This document contains no calculations or measurements, only machine-learned estimates of what each named method would give. Some random noise has been added.

ML-predicted r2SCAN | selenium on the Si sublattice sitting between the a-Sc2O3 film and the Si3Ge(001) surface (remark: an idealized interface; a learned potential made the glass) | dopant segregation energy (positive if the dopant prefers the semiconductor interior to every interface site) | about -1.32 eV
Property: segregation energy (dopant energy at the best interface site minus that inside the semiconductor); system: an interface between Sr and Ge(111) containing one magnesium atom in place of a host Ge atom (remark: an idealized interface); ML-predicted r2SCAN value: about -0.52 eV.
In this work, the best-site segregation energy for substitutional boron located at the Ge(111)/VSi2 (CrSi2 type) boundary (remark: an idealized interface) at the ML-predicted r2SCAN level is about -0.3 eV.
Method: ML-predicted r2SCAN; property: dopant segregation energy (positive if the dopant prefers the semiconductor interior to every interface site); structure: the Zr_i defect at the plane of contact between Na and Ge(111) (remark: an idealized interface); value: about -2.0 eV.
The ML-predicted r2SCAN number for the bulk-to-interface transfer energy (dopant energy at the best interface site minus that in the semiconductor) of a single nickel interstitial sitting between the TiC (rock salt) film and the Ge(111) surface (remark: an idealized interface) is -1.28 eV.
With ML-predicted r2SCAN, the interfacial segregation energy for the Cr_i defect at the buried interface of TaC-covered Si(001) (remark: an idealized interface) is -2.3 eV.
Property: dopant segregation energy (positive if the dopant prefers the semiconductor interior to every interface site); system: hydrogen at an interstitial site at the interface of Ni3Ge on Si(001) (remark: an idealized interface); ML-predicted r2SCAN value: -0.9 eV.
